Estimated by a model fitted to DFT

When a single O vacancy and a single K interstitial side by side in monoclinic ZrO2 is calculated with ML-estimated HSE06, the energy lowering upon pairing, v_O(0) + K_i(+1) → v_O–K_i(+1) is 0.59 eV. When Na on Sn's site next to Nb on Sn's site in rutile SnO2 is calculated with estimated HSE06 (remark: shallow levels aren't counted), the transition level above valence band (-1/-2) is 1.29 eV. When the H_i-N_i pair in rutile GeO2 is calculated with surrogate HSE06 (remark: shallow levels aren't counted), the CBM-referenced depth of ε(+1/0) is 2.23 eV. When the 1NN complex of C substituting for O with an extra Co atom between lattice sites in monoclinic HfO2 is calculated with ML-predicted HSE06 (remark: shallow levels aren't counted), the transition level above valence band (+5/+3) is 2.21 eV. When Te at a N site beside a Mg atom occupying a Si site in beta-Si3N4 (P63/m) is calculated with estimated HSE06, the binding energy of the pair in charge state -1 is 1.78 eV. When the Cd_La-Sr_La pair in hexagonal La2O3 (P-3m1) is calculated with ML-estimated HSE06, the binding energy of the complex formed via Cd_La(-1) + Sr_La(-1) → Cd_La–Sr_La(-2) is 0.03 eV. When Nb(i) carrying total charge +5 in β-Ga2O3 is calculated with surrogate HSE06, the migration energy is 1.64 eV. When a complex of Be on the C site and substitutional In on the Si sublattice in 4H-SiC is calculated with surrogate HSE06, the stabilization energy of the pair in Be_C(+1) + In_Si(-1) → Be_C–In_Si(0) is 1.62 eV. When the Be_i-Fe_i complex in cubic diamond (C) is calculated with ML-predicted HSE06 (remark: shallow levels aren't counted), the location of ε(+2/+1) above the valence band edge is 1.77 eV. We ran ML-HSE06 on W substituting for Sc adjacent to the Al-on-Sc substitution in bixbyite Sc2O3 (remark: shallow levels aren't counted) and found that its 0/-1 level below the conduction band minimum is 0.62 eV. When vacancy-assisted Ta on Ti sites (with V_Ti) in charge state -3 in rutile TiO2 is calculated with estimated HSE06, the migration barrier is 2.47 eV. When Mg on Zn's site next to interstitial F in ZnTe (F-43m) is calculated with ML-predicted HSE06, the E_B (neutral) is 0.23 eV. When Na substituting for Ga with a single W atom replacing Ga as its nearest neighbour in zinc-blende GaSb is calculated with ML-HSE06 (remark: shallow levels aren't counted), the position of the 0/-1 level above the VBM is 0.06 eV. We ran ML-estimated HSE06 on the first-neighbour pair formed by a single Cr interstitial and the Te_O substitutional defect in α-Al2O3 (remark: shallow levels aren't counted) and found that its (+1/0) level measured from the valence band maximum is 5.27 eV. When the Ga_As substitutional defect and Hf on the Ga sublattice side by side in zinc-blende GaAs (F-43m) is calculated with estimated HSE06 (remark: shallow levels aren't counted), the location of ε(+1/0) above the valence band edge is 0.16 eV. When the P_Si-Cu_i complex in silicon is calculated with surrogate HSE06, the neutral-state association energy is 0.45 eV. We ran ML-estimated HSE06 on a complex of one Ni atom in an interstitial position and a single Mg atom replacing Cu at nearest-neighbour separation in cuprite Cu2O and found that its binding energy evaluated at mid-gap is 0.32 eV. When Al on Y's site next to Mo on Y's site in cubic Y2O3 (Ia-3) is calculated with ML-HSE06, the binding energy evaluated at mid-gap is 0.39 eV. We ran surrogate HSE06 on a selenium atom occupying a germanium site paired with a nickel atom at an interstitial site in zinc-blende SiGe (an ordered alloy) (remark: shallow levels aren't counted) and found that its energy of the +2/+1 transition below the conduction band bottom is 0.52 eV. We ran ML-predicted HSE06 on boron in place of one zirconium atom next to substitutional tungsten on the zirconium sublattice in Hf0.5Zr0.5O2 in hafnia's polar orthorhombic form, with Hf and Zr in alternate (001) planes (remark: shallow levels aren't counted) and found that its (-2/-3) level measured from the valence band maximum is 5.07 eV. When a complex of nitrogen in place of one oxygen atom and strontium replacing a zinc atom in wurtzite ZnO is calculated with ML-predicted HSE06 (remark: shallow levels aren't counted), the transition level above valence band (+3/0) is 0.56 eV. When Cr migration by the interstitial mechanism in MgO (Fm-3m) (rock-salt, charge 0) is calculated with estimated r2SCAN, the migration barrier is 0.48 eV. We ran estimated HSE06 on a nearest-neighbor pair of Li at a W site and a Cl_S substitution in 2H-WS2 (remark: shallow levels aren't counted) and found that its E_C − ε(0/-1) is 1.17 eV. We ran estimated HSE06 on the nearest-neighbour configuration of W on the La sublattice and In at a site normally held by La in rhombohedral LaAlO3 and found that its binding energy in the neutral charge state is 0.14 eV.